Rough figures, taken from calculations and perturbed at random.

When substitutional S on the Sb site at the InAs/GaSb(001) interface (1.33×10¹⁴ per cm²) is treated with approximate HSE06 hybrid DFT, the interfacial segregation energy relative to bulk GaSb is about -0.38 eV.
The short answer is that the approximate r2SCAN meta-GGA interfacial segregation energy relative to bulk In₀.₅Ga₀.₅As for the Be-for-Ga or Be-for-In substitution at the heterointerface of In₀.₅Ga₀.₅As on (001)-oriented InP (1.43×10¹⁴ per cm²) is about 0.0 eV.
For reference, the approximate r2SCAN meta-GGA interfacial segregation energy relative to bulk InP for the Sn-for-Al or Sn-for-In substitution at the heterointerface of In₀.₅Al₀.₅As on (001)-oriented InP (1.43×10¹⁴ per cm²) is -0.1 eV.
Approximate r2SCAN meta-GGA | the B-for-Ga or B-for-In substitution at the heterointerface of In₀.₂₅Ga₀.₇₅As on (001)-oriented GaAs (0.78×10¹⁴ per cm²) | interfacial segregation energy relative to bulk In₀.₂₅Ga₀.₇₅As | about 0.11 eV
Evaluating the ΔE_seg (bulk Si → interface) for Mg in place of Ge or Si at the interface of Ge on Si(001) (1.69×10¹⁴ per cm²) with approximate r2SCAN meta-GGA gives about -0.97 eV.
Property: interfacial segregation energy relative to bulk Al₀.₂₅Ga₀.₇₅N; system: interstitial F at the Al₀.₂₅Ga₀.₇₅N/GaN(0001) interface (2.85×10¹⁴ per cm²); approximate r2SCAN meta-GGA value: -0.03 eV.
The value we adopt for the approximate r2SCAN meta-GGA ΔE_seg (bulk Si → interface) of Te substituting for Si at the interface between GaP and the Si(001) substrate (0.84×10¹⁴ per cm²) is -0.11 eV.
The entry for Ge in place of Al, Ga or In at the interface of In0.5Al0.5As on In0.5Ga0.5As(001) (1.44×10¹⁴ per cm²) records the approximate HSE06 hybrid DFT interfacial segregation energy relative to bulk In₀.₅Al₀.₅As as about -0.13 eV.
Approximate HSE06 hybrid DFT | the Al-for-Ga or Al-for-In substitution at the heterointerface of In₀.₂₅Ga₀.₇₅As on (001)-oriented GaAs (1.56×10¹⁴ per cm²) | interfacial segregation energy relative to bulk GaAs | about 0.0 eV
Approximate r2SCAN meta-GGA predicts the ΔE_seg (bulk Si → interface) for Ge substituting for Si at the interface between GaP and the Si(001) substrate (1.69×10¹⁴ per cm²) to be about -0.05 eV.
Question: For Te in place of As or P at the interface of In0.5Al0.5As on InP(001) (1.43×10¹⁴ per cm²), what is the interfacial segregation energy relative to bulk In₀.₅Al₀.₅As in approximate r2SCAN meta-GGA? Answer: about -0.08 eV.
For reference, the approximate HSE06 hybrid DFT ΔE_seg (bulk Si → interface) for the Si₀.₅Ge₀.₅/Si(111) heterostructure with an interfacial Ge or Si atom replaced by Pb (1.95×10¹⁴ per cm²) (remark: the alloy is an ordered stand-in) is -0.07 eV.
Modelling interstitial oxygen at the interface of Si₀.₅Ge₀.₅ grown on (001)-oriented germanium (1.55×10¹⁴ per cm²) (remark: the alloy is an ordered stand-in) with approximate HSE06 hybrid DFT, one finds that the ΔE_seg (bulk Ge → interface) is -1.78 eV.
With exchange and correlation described by approximate r2SCAN meta-GGA, the ΔE_seg (bulk Si → interface) for C_Ge or C_Si at the Ge/Si(001) interface (0.84×10¹⁴ per cm²) is -0.05 eV.
The interfacial segregation energy relative to bulk Si₀.₅Ge₀.₅ that approximate r2SCAN meta-GGA assigns to interstitial fluorine at the interface of Si₀.₅Ge₀.₅ grown on (110)-oriented silicon (0.6×10¹⁴ per cm²) (remark: the alloy is an ordered stand-in) is 0.08 eV.
Approximate r2SCAN meta-GGA puts the ΔE_seg (bulk Si → interface) for interstitial lithium at the interface of GaP grown on (001)-oriented silicon (1.69×10¹⁴ per cm²) at 0.0 eV.
Evaluating the interfacial segregation energy relative to bulk In₀.₅Ga₀.₅P for the Be-for-Ga or Be-for-In substitution at the heterointerface of In₀.₅Ga₀.₅P on (001)-oriented GaAs (0.78×10¹⁴ per cm²) with approximate r2SCAN meta-GGA gives about -0.2 eV.
The approximate r2SCAN meta-GGA interfacial segregation energy relative to bulk GaAs for Mg in place of Al or Ga at the interface of AlAs on GaAs(001) (1.56×10¹⁴ per cm²) is 0.12 eV.
